# Output of a DFT surrogate for possibly hypothetical materials (not calculations)

monoclinic K10Ba2At2Pd3O20 (space group P2_1/m) by ML-r2SCAN → E_ZPE 50.8 meV atom⁻¹